Learned estimates of DFT results.

crystal & symmetry & system & theory & remark & result \\
\hline
amorphous La68Ca25B7 oxide & - & - & ML-r2SCAN & a learned potential made the glass & low-frequency dielectric constant 23 \\
BaAl$_2$O(BO$_3$)$_2$ & R32 & Cl substitutional on O (ClO), growth conditions giving the lowest defect formation energy & ML-r2SCAN with HSE06 band edges & further charges may be stable & formation energy with the Fermi level at midgap 1.6 eV \\
Ba5SrO6 & C2/m & Pb on Sr's site & ML-HSE06 & further charges may be stable & charge-state transition level (+1/0) referenced to the VBM 1.1 eV \\
Mg$_2$GeO$_4$ & P$\bar{4}$m2 & (112) surface plane & ML-r2SCAN+rVV10 & - & IP 6.6 eV \\
Rb$_2$SiCl$_6$ & Fm$\bar{3}$m & - & ML-r2SCAN+rVV10 & - & estimated band gap 3.5 eV \\
Sn3Mo on amorphous ZrO2 & - & - & ML-r2SCAN & a learned potential made the glass; this method failed a lab check & EWF 4.3 eV \\
ordered ZnTe$_{0.5}$S$_{0.5}$ & Cm & C substitutional on Te (CTe) & ML-HSE06 & further charges may be stable & charge-state transition level (0/-1) referenced to the VBM 0.3 eV \\
amorphous Al41Mo29Zr17Sc13 oxide & - & - & ML-r2SCAN & a learned potential made the glass & low-frequency dielectric constant 14 \\
Gd$_2$HfS$_5$ & Pnma & - & ML-r2SCAN+rVV10 & - & bulk modulus 91 GPa \\
C18H18O6Zn & P-42m & - & ML-HSE06 & - & estimated band gap 4.6 eV \\
Ba$_3$AlP$_3$ & Cmce & - & ML-r2SCAN & - & high-frequency dielectric constant ε$_∞$ (r2SCAN) 7.7 \\
P42/nmc ZrO2(100) on Pmc21 InGaN2(100) [wurtzite (11-20)] & - & - & ML-r2SCAN+rVV10 with HSE06 band edges & - & band offset VBM(film) − VBM(substrate) -2.1 eV \\